Surrogate-model predictions

When the Mo(100)/PbSe(110) interface is calculated with estimated r2SCAN+rVV10 (remark: this method failed a lab check: work of separation), the work of separation is 2.26 J/m².
We ran estimated r2SCAN+rVV10 on P21212 Pd7Se4(010) on Pnma ZrPtGe(001) and found that its work of separation is 2.69 J/m².
We ran estimated r2SCAN+rVV10 on the PdCu3(100)/BaMoO3(100) interface and found that its work of separation is 1.9 J/m².
We ran estimated r2SCAN+rVV10 on Pm-3n Mo3Si(110) on Fd-3m ZnAl2S4(110) (remark: this method failed a lab check: work of separation) and found that its work of separation is 2.54 J/m².